VCsH2Cl8 [P-1] by ML-r²SCAN+rVV10 → splitting between the lowest and second-lowest conduction bands 0.17 eV
LiClO4 (lithium perchlorate) [C222_1] by ML-r²SCAN + spin-orbit coupling → spin-orbit-induced spin splitting in the conduction band 0.0 meV
ordered ZnTe0.5Se0.5 [Cm], tellurium antisite on the zinc site (Te(Zn)) by ML-DD-RSH-CAM (remark: further charges may be stable) → acceptor level (-/0) below Ec 0.81 eV
GaIr2ZrLa [I-4m2] by ML-r2SCAN → reflectance at a wavelength of 550 nm 47.0 %
Y2UO6 [Immm] by ML-HSE06 → estimated Eg (direct) 3.17 eV
MgAl4Ag3Ca2 [P-4m2] by ML-r2SCAN → reflectance at a wavelength of 450 nm 49.8 %
CuTl2F6 [I4/mmm] by ML-r2SCAN → effective mass of electrons in the (001) plane 4.0 m₀
V2BiLaO8 [I-4m2] by ML-r2SCAN → F_vib(1000 K) -254 meV per atom
BiSr3N [P6_3/mmc] by ML-r²SCAN+rVV10 → Pugh's ratio B/G 2.04
SrRa3S4 [Cmmm], absolute temperature 300 K by ML-r²SCAN+rVV10 → heat-capacity-weighted mean anharmonic linewidth relative to frequency (%) 2.72
ZnV4Sm4SiSbAs2 [P4/mmm] by ML-r2SCAN → width of the photon-energy range with hyperbolic dispersion 0.000 eV
Nb3Ti3Si4 [Amm2] by ML-r2SCAN → C11 343 GPa
Ca6PdO8 [Fm-3m] by ML-r2SCAN → electron effective mass including polaronic renormalisation 1.31 m₀
Mo2NbV [Fm-3m] by ML-r2SCAN → imaginary part of the interband dielectric function at 2 eV 24.3
ScW7Mo24 [Fm-3m] by ML-r2SCAN → average volume per atom 15.7 Å³/atom
Nb2VB12Mo15W6 [Immm] by ML-r2SCAN → imaginary part of the interband dielectric function at 3 eV 19.9
CrRh2 [Cmmm] by ML-r2SCAN → largest sphere-integrated spin magnetic moment 2.63 Bohr magnetons
Ca2SiGeO6 [P1] by ML-HSE06 → estimated energy gap including spin-orbit interaction 5.64 eV
Mg3Ni9Si2 [Immm] by ML-r2SCAN → reflectance at a wavelength of 550 nm 60.1 %
Zr7Y2Ba14S31 [I4/mmm] by ML-r²SCAN+rVV10 → energy separation between the two highest valence bands 0.001 eV
V2La3Se7 [R-3m] by ML-r2SCAN → bare Drude plasma energy 1.18 eV
AlAuO3 [P2_1/c] by ML-r²SCAN+rVV10 → density-of-states mass md* for holes 4.8 m₀
ordered In0.75Al0.25Sb [P-43m] by ML-HSE06 → estimated lowest direct bandgap including spin-orbit interaction 0.61 eV
CsSc(GaH4)4 [Ccc2] by ML-r2SCAN → effective mass of electrons along the crystallographic c axis 3.0 m₀